Within ML-r2SCAN+rVV10, CsNaZnS₂ (#15) is found to have a predicted direct band gap of 3.12 eV.